Estimates for ideal, clean interfaces

Calculations on Gd2BiO2(001) grown on MgAl2C2(10-11) with ML-predicted r²SCAN+rVV10 (remark: this method failed a lab check: work of separation) yield a work of separation of 1.43 J/m².
With ML-predicted r²SCAN+rVV10, we obtain for PaAs2(001) grown on BaZnOS(010) (remark: this method failed a lab check: work of separation) a work of separation of 0.78 J/m².
Calculations on NiTe2(0001) grown on FeSn(0001) with ML-predicted r²SCAN+rVV10 yield a work of separation of 1.54 J/m².
With ML-predicted r²SCAN+rVV10, we obtain for Bi2Ru2O7(111) grown on Co2B(110) a work of separation of 2.91 J/m².
With ML-predicted r²SCAN+rVV10, we obtain for CuFeO2(01-12) grown on ZnTe(100) a work of separation of 0.75 J/m².
Calculations on MgB2(10-10) grown on ZnSnSb2(101) with ML-predicted r²SCAN+rVV10 (remark: this method failed a lab check: work of separation) yield a work of separation of 1.59 J/m².
With ML-predicted r²SCAN+rVV10, we obtain for cubic NbN(100) grown on Sb(0001) a work of separation of 0.8 J/m².
With ML-predicted r²SCAN+rVV10, we obtain for R-3m GeSb2Te4(0001) on Cmc21 BaZnF4(110) a work of separation of 0.25 J/m².
With ML-predicted r²SCAN+rVV10, we obtain for YGe3(001) grown on Mg2Sn(110) (remark: this method failed a lab check: work of separation) a work of separation of 1.18 J/m².
Calculations on PtSn2(110) grown on Pt2Ge(11-21) with ML-predicted r²SCAN+rVV10 yield a work of separation of 2 J/m².
With ML-predicted r²SCAN+rVV10, we obtain for ZrRu(110) grown on Pt3Te4(0001) a work of separation of 2.14 J/m².
Calculations on P-3m1 SrZn2P2(0001) on Immm Rb2PtS2(011) with ML-predicted r²SCAN+rVV10 yield a work of separation of 0.46 J/m².
With ML-predicted r²SCAN+rVV10, we obtain for PdGe(111) grown on HfTe2(0001) a work of separation of 0.9 J/m².
Calculations on R-3m Sr2NBr(10-14) on F-43m BeTe(110) with ML-predicted r²SCAN+rVV10 yield a work of separation of 0.42 J/m².
With ML-predicted r²SCAN+rVV10, we obtain for Tl(0001) grown on YCu5(0001) a work of separation of 1.79 J/m².
With ML-predicted r²SCAN+rVV10, we obtain for Tl(0001) on ZrO2(100) (polar orthorhombic hafnia structure) (remark: this method failed a lab check: a work of adhesion's change between two substrates) a work of separation of 0.5 J/m².
Calculations on ScPd3(100) grown on LaPt2(110) with ML-predicted r²SCAN+rVV10 yield a work of separation of 3.01 J/m².
Calculations on Zr3O(10-11) grown on Ar(100) with ML-predicted r²SCAN+rVV10 (remark: this method failed a lab check: work of separation) yield a work of separation of 0.15 J/m².
Calculations on NbB2(10-11) grown on CuAlSe2(101) with ML-predicted r²SCAN+rVV10 (remark: this method failed a lab check: work of separation) yield a work of separation of 1.12 J/m².
With ML-predicted r²SCAN+rVV10, we obtain for Ti3InN(110) grown on PrMg(100) a work of separation of 2.62 J/m².
Calculations on La(001) on Zr-ended ZrB2(0001) (aluminium diboride structure) with ML-predicted r²SCAN+rVV10 (remark: this method has passed no lab check, and failed one on pairs that react) yield a work of separation of 2.49 J/m².
With ML-predicted r²SCAN+rVV10, we obtain for Pt3Te4(0001) grown on Cu(111) a work of separation of 1.49 J/m².
Calculations on Fd-3m TiW(110) [bcc (110)] on P21/m HfSe3(001) with ML-predicted r²SCAN+rVV10 (remark: this method failed a lab check: work of separation) yield a work of separation of 3.19 J/m².
With ML-predicted r²SCAN+rVV10, we obtain for TiSb2(110) grown on ScSb(100) a work of separation of 1.1 J/m².
With ML-predicted r²SCAN+rVV10, we obtain for Ni3N(10-11) grown on Pt3Si(110) a work of separation of 4 J/m².
With ML-predicted r²SCAN+rVV10, we obtain for P6/mmm ScB2(0001) on Cmcm VB(111) a work of separation of 5.93 J/m².
Calculations on PdHg(111) grown on ThCl4(101) with ML-predicted r²SCAN+rVV10 (remark: this method failed a lab check: work of separation) yield a work of separation of 0.45 J/m².
With ML-predicted r²SCAN+rVV10, we obtain for P-6m2 WC(11-20) on Pnma SrCaGe(001) (remark: this method failed a lab check: work of separation) a work of separation of 2.24 J/m².
Calculations on LiZn(110) grown on SrBiO3(10-1) with ML-predicted r²SCAN+rVV10 (remark: this method failed a lab check: work of separation) yield a work of separation of 3.06 J/m².
Calculations on Ti(10-10) grown on Co2MnSi(110) with ML-predicted r²SCAN+rVV10 yield a work of separation of 4.55 J/m².
Calculations on YPt3(110) grown on CuInS2(101) with ML-predicted r²SCAN+rVV10 (remark: this method failed a lab check: work of separation) yield a work of separation of 2.27 J/m².
With ML-predicted r²SCAN+rVV10, we obtain for Im-3m Nb(100) on Cmcm TiSi2(010) a work of separation of 4.47 J/m².